formula, symmetry, functional, high-frequency relative permittivity
monoclinic BaIrS4, C2/c, ML-HSE06, 7.25